Machine-learning estimates, not calculations

monoclinic HfO2 [P21/c], Ca_Hf substitutional defect and the N interstitial side by side
functional: ML-HSE06
binding energy of the -1 complex: 1.2 eV

4H-SiC, nearest-neighbor pair of a Fe atom at an interstitial site and Ge on the Si site
functional: ML-estimated HSE06
complex binding energy, Ge_Si(0) + Fe_i(+1) → Ge_Si–Fe_i(+1): -0.06 eV

alpha-GaN, substitutional Br on the N site in the first coordination shell of Ge occupying one Ga site
functional: ML-estimated HSE06
binding energy (Fermi level at the valence band's top): -1.26 eV